Predictions of a model fitted to DFT for materials that may not exist (not simulated directly)

1. B₂InRh₅Y₂ in I4̄2m, no. 121: ML-r2SCAN meta-GGA magnetic moment 0.000 μB per atom